These calculated values have been blurred a little, so none is exact

- α-Al2O3, lanthanum in place of one aluminum atom: approximate HSE06 thermodynamic charge transition level (+2/+1) from the valence band 0.67 eV
- monoclinic ZrO2, C at an O site next to Mg in place of one Zr atom: approximate HSE06 (+2/0) level measured from the valence band maximum 3.58 eV
- alpha-quartz SiO2 (P3221), substitutional Sn on the Si sublattice: approximate HSE06 ε(0/-1) above the valence band maximum 6.31 eV
- zircon-type HfSiO4, P in place of one Si atom: approximate HSE06 transition level above valence band (+1/-1) 5.99 eV
- 4H-SiC (P6_3mc), F in an interstitial position complexed with vanadium replacing Si: approximate HSE06 transition level above valence band (+2/+1) 1.1 eV
- monoclinic HfO2 (P21/c), carbon at an oxygen site next to an extra, interstitial copper atom: approximate HSE06 (remark: the host may rearrange around C_O–Cu_i(-3); a level of C_O–Cu_i may be missing) E(-1/-3) − E_VBM 5.38 eV
- anatase TiO2 (I41/amd), missing Ti atom: approximate HSE06 (remark: the host may rearrange around v_Ti(0)) E(0/-4) − E_VBM 1.91 eV
- wurtzite GaN (P63mc), nearest-neighbor pair of a N interstitial and As in place of one N atom: approximate HSE06 thermodynamic charge transition level (+1/0) from the valence band 2.09 eV
- alpha-CaF2, 1NN complex of a single F vacancy with a vacancy on the Ca sublattice: approximate HSE06 energy of the -1/-2 transition above the valence band top 8.83 eV
- rhombohedral LaAlO3 (R-3c), H at an interstitial site immediately neighbouring the Mg-on-Al substitution: approximate HSE06 location of ε(0/-2) above the valence band edge 3.69 eV
- beta-Si3N4, B_Si-C_N complex: approximate HSE06 +1/0 level, VBM-referenced 0.66 eV
- bixbyite In2O3, Zr substituting for In directly beside a single Zn atom replacing In: approximate HSE06 +2/+1 ionization level above the VBM -0.07 eV
- ZrSiO4 (I41/amd), 1NN complex of N at a site normally held by O with substitutional P on the Si site: approximate HSE06 (remark: N_O–P_Si(+6) may not be converged; N_O–P_Si(+5) may not be converged; the host may rearrange around N_O–P_Si(+5)) transition level above valence band (+6/+5) 0.59 eV
- β-Ga2O3, nearest-neighbour configuration of the N_O substitutional defect and Li substituting for Ga: approximate HSE06 (remark: Li_Ga–N_O(+5) has rearranged away from the named sites; the host may rearrange around Li_Ga–N_O(+5); Li_Ga–N_O(+5) may not be converged) position of the +5/+3 level above the VBM 1.18 eV
- alpha-quartz GeO2 (P3121), Ti on Ge's site: approximate HSE06 +1/0 level, VBM-referenced 0.53 eV
- MgO (Fm-3m), substitutional Ti on the Mg sublattice paired with the Mg vacancy: approximate HSE06 +1/0 ionization level above the VBM 0.05 eV
- bixbyite Y2O3, F on O's site next to interstitial O: approximate HSE06 (remark: the host may rearrange around F_O–O_i(+2); the host may rearrange around F_O–O_i(+1)) (+2/+1) level measured from the valence band maximum 0.15 eV
- diamond cubic Si (Fd-3m), Al_Si-C_i pair: approximate HSE06 (remark: Al_Si–C_i can rearrange into a lower defect) transition level above valence band (0/-1) 0.54 eV
- diamond-cubic Ge (Fd-3m), substitutional Sb on the Ge site immediately neighbouring one S atom in place of a host Ge atom: approximate HSE06 (remark: at or just beyond a band edge in HSE06) ε(+1/-1) − E_V 0.54 eV